Properties predicted by machine learning for real and hypothetical materials.

Calculations on Y2AuSi3 (Fmmm) with ML-DFT-r2SCAN yield an elastic constant (C66) of 58.7 GPa.
Calculations on Th3Cu2Si6Ni (P4) with ML-DFT-r2SCAN yield an elastic constant (C66) of 80.7 GPa.
With ML-DFT-r2SCAN, we obtain for Sr2TiOF6 (Cc) an elastic constant (C66) of 30.6 GPa.
With ML-DFT-r2SCAN, we obtain for ScFeTiGa (Pmmm) an elastic constant (C66) of 69.1 GPa.
Calculations on InSbF8 (Fdd2) with ML-r2SCAN and HSE06 yield an elastic constant (C66) of 20.0 GPa.
Calculations on CaOs2Ge2 (I4/mmm) with ML-DFT-r2SCAN yield an elastic constant (C66) of 77.5 GPa.
Calculations on NiWO4 (P-1) with ML-DFT-r2SCAN yield an elastic constant (C66) of 66.8 GPa.
Calculations on PrPd2Ga2 (P4/nmm) with ML-DFT-r2SCAN yield an elastic constant (C66) of 6.9 GPa.
Calculations on Pb4Ba3Se (Cmmm) with ML-r2SCAN+rVV10 yield an elastic constant (C66) of 13.4 GPa.
With ML-r2SCAN+rVV10, we obtain for KNaCdTe2 (Cmc21) an elastic constant (C66) of 12.5 GPa.
Calculations on Pd2NbV3(PO4)6 (P1) with ML-r2SCAN+U yield an elastic constant (C66) of 49.6 GPa.
With ML-DFT-r2SCAN, we obtain for Mn4GeSb3 (Pmm2) an elastic constant (C66) of 52.7 GPa.
Calculations on KHo2GeSe4 (Cmcm) with ML-r2SCAN+rVV10 yield an elastic constant (C66) of 24.6 GPa.
With ML-DFT-r2SCAN, we obtain for LaVMo2N4 (Pnnm) an elastic constant (C66) of 144.7 GPa.
With ML-DFT-r2SCAN, we obtain for Sr2Gd3Pb6Au3O17 (Pmc21) an elastic constant (C66) of 37.4 GPa.
With ML-r2SCAN+U, we obtain for Mn2F7 (C2/c) an elastic constant (C66) of 19.7 GPa.